Neither calculated nor measured, every value below is a machine-learned model's estimate of what the named method would find. Some random noise has been added.

Estimated r2SCAN+rVV10 | the Nb(110)/Ru-ended RuSi(111) (caesium chloride structure) stack with B at 0.33 monolayer coverage between the layers (remark: this method has passed no lab check, and failed one on pairs that react) | relaxed separation energy per unit area | 4.9 J/m²
For reference, the estimated r2SCAN relaxed film-substrate work of separation for Au(001) in contact with rock salt-type TiN(001) across an interface containing S at 1.10 monolayer coverage (remark: not checked against measurements) is 0.2 J/m².
Estimated interfacial work of separation (both surfaces relaxed, impurity retained by the one that binds it more strongly) for Mo(110) on LaOCl(001) (matlockite structure) with 0.17 ML of O between them (remark: not checked against measurements) (estimated r2SCAN): about 0.52 J/m2.
In the case of the Sn(100)/rock salt-type VC(110) stack with 10.3 atoms of S per square nanometre between the layers (remark: not checked against measurements), the impurity-modified work of separation from estimated r2SCAN is about 0.2 J/m2.
Result for CuPd(110) bonded to rock salt-type VN(001) with 6.6 atoms/nm² of O in between (remark: not checked against measurements), estimated r2SCAN level, relaxed work of adhesion: 0.5 J/m2.
The estimated r2SCAN result for the relaxed work of separation (cost per unit area of detaching the film, with the impurity on the more favourable face) of the Pd(001)/wurtzite-type ZnO(10-10) interface after the addition of a sheet density of 3.6e14 F atoms per cm² (remark: not checked against measurements) is about 1.00 J/m2.
Question: For a complex of one Mn atom in an interstitial position and the vanadium interstitial at nearest-neighbour separation in silicon, what is the neutral-pair binding energy (positive when the pair is more stable than its separate neutral parts) in estimated HSE06? Answer: 1.2 eV.
Next is the Sn_Si substitutional defect paired with Y at a site normally held by Si at nearest-neighbour distance in SiGe, where estimated HSE06 puts the pair stabilization energy (energy saved by combining two neutral defects into a neutral complex) at -0.1 eV.
In the estimated r2SCAN description of interstitial Fe at the interface that SiGe(001) forms with Mg (remark: an idealized interface), the interfacial segregation energy (energy at the preferred interface site, taking the semiconductor interior as zero) is -1.8 eV.
Checked the estimated HSE06 binding energy (neutral pair relative to its separate neutral parts, positive if bound) for an extra Mn atom between lattice sites in the first coordination shell of an interstitial Hf atom in tetragonal SrTiO3 and got 1.0 eV.
Next is the B_Si substitutional defect at the interface of ZrGe2 (C49) on SiGe(110) (remark: an idealized interface), where estimated r2SCAN puts the segregation energy per atom (most stable interface position minus a position inside the semiconductor) at -0.29 eV.
Estimated interfacial dopant segregation energy for the NbNi3 (relaxed from COD 1522733)/Si(001) heterointerface hosting an extra Cr atom between lattice sites (remark: an idealized interface) (estimated r2SCAN): -1.86 eV.
Estimated r2SCAN predicts the bulk-to-interface segregation energy for an extra F atom between lattice sites at the interface between Bi and Ge(111) (remark: an idealized interface) to be -0.5 eV.
Estimated HSE06 | the Mg-on-Te substitution directly beside the Cr adatom in monolayer MoTe2 | pair dissociation energy (energy needed to split the neutral pair into isolated neutral defects) | 0.73 eV
Using estimated HSE06, we find that the neutral-state binding energy for β-Ga2O3 containing a single W interstitial and Se substituting for O as nearest neighbours is -0.72 eV.
